# Predictions of a model fitted to DFT for materials that may not exist (not simulated directly)

Q: What does ML-r2SCAN+rVV10 give for MnSiP2CO6F6 [P-1] (at 300 K)?
A: The monoisotopic lattice thermal conductivity is 1.75 W/m·K.

Task: estimate the ML-r2SCAN+rVV10 result for CdSnS2 [Pmc21].
Answer: isotopically pure average lattice thermal conductivity at room temperature (r2SCAN, BTE) 2.55 W/m·K

Q: What does ML-r2SCAN meta-GGA give for SrGa2PbO6 [R-3] (at 300 K)?
A: The monoisotopic lattice thermal conductivity is 5.3 W/m·K.

Q: What does ML-r2SCAN meta-GGA give for CaCdO2 [R-3m]?
A: The isotopically pure average lattice thermal conductivity at room temperature (r2SCAN, BTE) is 9.3 W/m·K.